* CdSTe (43.75% Te)/Al₀.₆₂₅Ga₀.₃₇₅As₀.₁₂₅Sb₀.₈₇₅ interface, strained to ZnTe (001): ML-HSE06 with spin–orbit coupling (remark: this method failed a lab check) conduction band offset ΔE_c (positive if lower in CdS₀.₅₆₂₅Te₀.₄₃₇₅) 0.98 eV
* GaPSb (6.25% Sb)/Al₀.₅Ga₀.₅As₀.₂₅P₀.₇₅ interface, strained to AlP (001): ML-HSE06 with spin–orbit coupling (remark: this method failed a lab check) conduction band offset ΔE_c (positive if lower in GaP₀.₉₃₇₅Sb₀.₀₆₂₅) -0.24 eV
* AlAsP (25% P)/SiSn (6.25% Sn) interface, strained to MgSe (001): ML-HSE06 with spin–orbit coupling (remark: this method failed a lab check) conduction band offset ΔE_c (positive if lower in AlAs₀.₇₅P₀.₂₅) -0.43 eV
* In₀.₁₂₅Al₀.₃₁₂₅Ga₀.₅₆₂₅As/AlGaAs (93.75% Al) interface, strained to GaAs (001): ML-HSE06 with spin–orbit coupling (remark: this method failed a lab check) conduction band offset ΔE_c (positive if lower in In₀.₁₂₅Al₀.₃₁₂₅Ga₀.₅₆₂₅As) -0.04 eV
* CdS0.5Se0.5/In0.1875Ga0.8125Sb on InAs(001): ML-HSE06 with spin–orbit coupling (remark: this method failed a lab check) conduction band offset ΔE_c (positive if lower in CdS₀.₅Se₀.₅) 0.52 eV
* Hg₀.₃₁₂₅Zn₀.₆₈₇₅S₀.₆₂₅Se₀.₃₇₅/GaAs interface, strained to ZnSe (001): ML-HSE06 with spin–orbit coupling (remark: this method failed a lab check) conduction band offset ΔE_c (positive if lower in Hg₀.₃₁₂₅Zn₀.₆₈₇₅S₀.₆₂₅Se₀.₃₇₅) 0.46 eV
* CdSSe (6.25% Se)/InAlAs (25% In) interface, strained to InP (001): ML-HSE06 with spin–orbit coupling (remark: this method failed a lab check) conduction band offset ΔE_c (positive if lower in CdS₀.₉₃₇₅Se₀.₀₆₂₅) 0.89 eV
* InAs/SiGe (68.75% Ge) interface, strained to GaAs (001): ML-HSE06 with spin–orbit coupling (remark: this method failed a lab check) conduction band offset ΔE_c (positive if lower in InAs) 0.54 eV
* SiGe (56.25% Ge)/InGaP (37.5% In) interface, strained to GaAs (001): ML-HSE06 with spin–orbit coupling (remark: this method failed a lab check) conduction band offset ΔE_c (positive if lower in Si₀.₄₃₇₅Ge₀.₅₆₂₅) 0.38 eV
* AlAsSb (12.5% Sb)/ZnSSe (68.75% Se) interface, strained to In₀.₅₆₂₅Al₀.₄₃₇₅P (001): ML-HSE06 with spin–orbit coupling (remark: this method failed a lab check) conduction band offset ΔE_c (positive if lower in AlAs₀.₈₇₅Sb₀.₁₂₅) -0.14 eV
* AlAsSb (62.5% Sb)/In₀.₈₁₂₅Al₀.₀₆₂₅Ga₀.₁₂₅As interface, strained to GaSb (110): ML-HSE06 with spin–orbit coupling (remark: this method failed a lab check) conduction band offset ΔE_c (positive if lower in AlAs₀.₃₇₅Sb₀.₆₂₅) -1.24 eV
* InGaSb (6.25% In)/InGaAs (87.5% In) interface, strained to GaSb (001): ML-HSE06 with spin–orbit coupling (remark: this method failed a lab check) conduction band offset ΔE_c (positive if lower in In₀.₀₆₂₅Ga₀.₉₃₇₅Sb) -0.83 eV
* InGaAs (93.75% In)/GaAsSb (43.75% Sb) interface, strained to InAs₀.₆₂₅P₀.₃₇₅ (001): ML-HSE06 with spin–orbit coupling (remark: this method failed a lab check) conduction band offset ΔE_c (positive if lower in In₀.₉₃₇₅Ga₀.₀₆₂₅As) 0.46 eV
* Zn0.625Cd0.375Se/ZnSe on Al0.5625Ga0.4375As(110): ML-HSE06 with spin–orbit coupling (remark: this method failed a lab check) conduction band offset ΔE_c (positive if lower in Zn₀.₆₂₅Cd₀.₃₇₅Se) 0.30 eV
* AlAsSb (50% Sb)/AlAsP (87.5% P) interface, strained to InP (001): ML-HSE06 with spin–orbit coupling (remark: this method failed a lab check) conduction band offset ΔE_c (positive if lower in AlAs₀.₅Sb₀.₅) -0.61 eV
* InGaAs (37.5% In)/InAlP (75% In) interface, strained to InP (001): ML-HSE06 with spin–orbit coupling (remark: this method failed a lab check) conduction band offset ΔE_c (positive if lower in In₀.₃₇₅Ga₀.₆₂₅As) 0.63 eV
* In₀.₁₂₅Al₀.₈₁₂₅Ga₀.₀₆₂₅Sb/InGaSb (50% In) interface, strained to InP₀.₆₈₇₅Sb₀.₃₁₂₅ (001): ML-HSE06 with spin–orbit coupling (remark: this method failed a lab check) conduction band offset ΔE_c (positive if lower in In₀.₁₂₅Al₀.₈₁₂₅Ga₀.₀₆₂₅Sb) -0.53 eV
* In₀.₉₃₇₅Al₀.₀₆₂₅As₀.₈₇₅Sb₀.₁₂₅/In₀.₅Al₀.₅As₀.₅₆₂₅Sb₀.₄₃₇₅ interface, strained to GaSb (001): ML-HSE06 with spin–orbit coupling (remark: this method failed a lab check) conduction band offset ΔE_c (positive if lower in In₀.₉₃₇₅Al₀.₀₆₂₅As₀.₈₇₅Sb₀.₁₂₅) 0.75 eV
* In0.0625Al0.125Ga0.8125N/Mg0.25Zn0.75O on AlN(0001): ML-HSE06 with spin–orbit coupling (remark: this method failed a lab check) conduction band offset ΔE_c (positive if lower in In₀.₀₆₂₅Al₀.₁₂₅Ga₀.₈₁₂₅N) -0.02 eV
* Al0.8125Ga0.1875P/AlP on InP(001): ML-HSE06 with spin–orbit coupling (remark: this method failed a lab check) conduction band offset ΔE_c (positive if lower in Al₀.₈₁₂₅Ga₀.₁₈₇₅P) -0.04 eV
* InAlAs (56.25% In)/Al₀.₆₈₇₅Ga₀.₃₁₂₅As₀.₄₃₇₅Sb₀.₅₆₂₅ interface, strained to GaSb (001): ML-HSE06 with spin–orbit coupling (remark: this method failed a lab check) conduction band offset ΔE_c (positive if lower in In₀.₅₆₂₅Al₀.₄₃₇₅As) 0.61 eV
* SiGe (78.125% Ge)/SiGe (50% Ge) interface, strained to Si (001): ML-HSE06 with spin–orbit coupling (remark: this method failed a lab check) conduction band offset ΔE_c (positive if lower in Si₀.₂₁₈₇₅Ge₀.₇₈₁₂₅) -0.11 eV
* InGaAs (43.75% In)/InGaAs (25% In) interface, strained to InP (001): ML-HSE06 with spin–orbit coupling (remark: this method failed a lab check) conduction band offset ΔE_c (positive if lower in In₀.₄₃₇₅Ga₀.₅₆₂₅As) 0.04 eV
* InAlP (87.5% In)/AlAs interface, strained to GaAs (001): ML-HSE06 with spin–orbit coupling (remark: this method failed a lab check) conduction band offset ΔE_c (positive if lower in In₀.₈₇₅Al₀.₁₂₅P) 0.12 eV
* InAlAs (68.75% In)/InGaSb (31.25% In) interface, strained to GaSb (001): ML-HSE06 with spin–orbit coupling (remark: this method failed a lab check) conduction band offset ΔE_c (positive if lower in In₀.₆₈₇₅Al₀.₃₁₂₅As) 0.41 eV
* Al0.375Ga0.625As/AlAs0.8125P0.1875 on Al0.75Ga0.25As(001): ML-HSE06 with spin–orbit coupling (remark: this method failed a lab check) conduction band offset ΔE_c (positive if lower in Al₀.₃₇₅Ga₀.₆₂₅As) -0.29 eV
* In0.1875Al0.125Ga0.6875As0.6875P0.3125/Ga0.4375Al0.5625As0.375P0.625 on GaAs(110): ML-HSE06 with spin–orbit coupling (remark: this method failed a lab check) conduction band offset ΔE_c (positive if lower in In₀.₁₈₇₅Al₀.₁₂₅Ga₀.₆₈₇₅As₀.₆₈₇₅P₀.₃₁₂₅) 0.04 eV
* SiGe (71.875% Ge)/Ge interface, strained to GaAs (110): ML-HSE06 with spin–orbit coupling (remark: this method failed a lab check) conduction band offset ΔE_c (positive if lower in Si₀.₂₈₁₂₅Ge₀.₇₁₈₇₅) 0.03 eV
* ZnMgTe (31.25% Zn)/MgTe interface, strained to InAs (110): ML-HSE06 with spin–orbit coupling (remark: this method failed a lab check) conduction band offset ΔE_c (positive if lower in Zn₀.₃₁₂₅Mg₀.₆₈₇₅Te) 0.07 eV
* AlGaAs (50% Al)/Ge interface, strained to ZnSe (001): ML-HSE06 with spin–orbit coupling (remark: this method failed a lab check) conduction band offset ΔE_c (positive if lower in Al₀.₅Ga₀.₅As) -0.28 eV
* InAsP (68.75% P)/InAlAs (68.75% In) interface, strained to AlSb (001): ML-HSE06 with spin–orbit coupling (remark: this method failed a lab check) conduction band offset ΔE_c (positive if lower in InAs₀.₃₁₂₅P₀.₆₈₇₅) 0.08 eV
* Al0.625Ga0.375As0.25P0.75/In0.125Al0.5625Ga0.3125P on GaAs(001): ML-HSE06 with spin–orbit coupling (remark: this method failed a lab check) conduction band offset ΔE_c (positive if lower in Al₀.₆₂₅Ga₀.₃₇₅As₀.₂₅P₀.₇₅) -0.02 eV